# Approximate values from a learned model for real and hypothetical materials (not calculations)

We ran ML-r2SCAN+rVV10 on cubic HfN(100) grown on bcc Na(110) and found that its work function difference (HfN minus Na) is -0.68 eV.